bilayer KC$_3$H$_3$Ta$_3$ by ML-r2SCAN+rVV10 (remark: this method failed a lab check) → reversible work of separation per unit interface area 0.370 J/m^2
bilayer Sr$_2$CoO$_2$Br$_2$ by ML-r2SCAN+rVV10 (remark: this method failed a lab check) → reversible work of separation per unit interface area 0.334 J/m^2
bilayer Pt$_2$KTe$_3$ by ML-r2SCAN+rVV10 (remark: this method failed a lab check) → reversible work of separation per unit interface area 0.428 J/m^2
bilayer ThS$_3$ by ML-r2SCAN+rVV10 (remark: this method failed a lab check) → reversible work of separation per unit interface area 0.279 J/m^2
bilayer LiClO$_2$ by ML-r2SCAN+rVV10 (remark: this method failed a lab check) → reversible work of separation per unit interface area 0.285 J/m^2
bilayer SnPHO$_3$ by ML-r2SCAN+rVV10 (remark: this method failed a lab check) → reversible work of separation per unit interface area 0.320 J/m^2
bilayer Sr$_2$Al$_2$Se$_5$ by ML-r2SCAN+rVV10 (remark: this method failed a lab check) → reversible work of separation per unit interface area 0.270 J/m^2
bilayer TiGaI by ML-r2SCAN+rVV10 (remark: this method failed a lab check) → reversible work of separation per unit interface area 0.307 J/m^2
bilayer HfTiTe$_4$ by ML-r2SCAN+rVV10 (remark: this method failed a lab check) → reversible work of separation per unit interface area 0.338 J/m^2
bilayer VAgP$_2$Se$_6$ by ML-r2SCAN+rVV10 (remark: this method failed a lab check) → reversible work of separation per unit interface area 0.263 J/m^2
bilayer FeI2 by ML-r2SCAN+rVV10 (remark: this method failed a lab check) → reversible work of separation per unit interface area 0.216 J/m^2
bilayer NbTe$_2$Br$_2$ by ML-r2SCAN+rVV10 (remark: this method failed a lab check) → reversible work of separation per unit interface area 0.239 J/m^2
bilayer SiH by ML-r2SCAN+rVV10 (remark: this method failed a lab check) → reversible work of separation per unit interface area 0.155 J/m^2
bilayer SiAs by ML-r2SCAN+rVV10 (remark: this method failed a lab check) → reversible work of separation per unit interface area 0.257 J/m^2
bilayer TlAsS$_3$ by ML-r2SCAN+rVV10 (remark: this method failed a lab check) → reversible work of separation per unit interface area 0.279 J/m^2
bilayer PbF$_4$ by ML-r2SCAN+rVV10 (remark: this method failed a lab check) → reversible work of separation per unit interface area 0.437 J/m^2
bilayer LiAuI$_4$ by ML-r2SCAN+rVV10 (remark: this method failed a lab check) → reversible work of separation per unit interface area 0.247 J/m^2
bilayer Fe2Te3 by ML-r2SCAN+rVV10 (remark: this method failed a lab check) → reversible work of separation per unit interface area 0.374 J/m^2
bilayer Ta3GeTe6 by ML-r2SCAN+rVV10 (remark: this method failed a lab check) → reversible work of separation per unit interface area 0.364 J/m^2
bilayer AgInAs$_2$Se$_6$ by ML-r2SCAN+rVV10 (remark: this method failed a lab check) → reversible work of separation per unit interface area 0.281 J/m^2
bilayer PbBi$_2$Se$_4$ by ML-r2SCAN+rVV10 (remark: this method failed a lab check) → reversible work of separation per unit interface area 0.294 J/m^2
bilayer YNbS4 by ML-r2SCAN+rVV10 (remark: this method failed a lab check) → reversible work of separation per unit interface area 0.267 J/m^2
bilayer KC$_3$H$_3$O$_3$ by ML-r2SCAN+rVV10 (remark: this method failed a lab check) → reversible work of separation per unit interface area 0.223 J/m^2
bilayer Bi$_2$S$_3$ by ML-r2SCAN+rVV10 (remark: this method failed a lab check) → reversible work of separation per unit interface area 0.271 J/m^2
bilayer LuCuP2Se6 by ML-r2SCAN+rVV10 (remark: this method failed a lab check) → reversible work of separation per unit interface area 0.265 J/m^2
bilayer ScAsS4 by ML-r2SCAN+rVV10 (remark: this method failed a lab check) → reversible work of separation per unit interface area 0.239 J/m^2
bilayer Ba$_2$FeO$_3$Br by ML-r2SCAN+rVV10 (remark: this method failed a lab check) → reversible work of separation per unit interface area 0.329 J/m^2
bilayer TaMn$_2$Se$_2$ by ML-r2SCAN+rVV10 (remark: this method failed a lab check) → reversible work of separation per unit interface area 0.357 J/m^2
bilayer PdSeO$_3$ by ML-r2SCAN+rVV10 (remark: this method failed a lab check) → reversible work of separation per unit interface area 0.408 J/m^2
bilayer CdInP2Se6 by ML-r2SCAN+rVV10 (remark: this method failed a lab check) → reversible work of separation per unit interface area 0.258 J/m^2
bilayer AuS by ML-r2SCAN+rVV10 (remark: this method failed a lab check) → reversible work of separation per unit interface area 0.377 J/m^2
bilayer VPS$_4$ by ML-r2SCAN+rVV10 (remark: this method failed a lab check) → reversible work of separation per unit interface area 0.246 J/m^2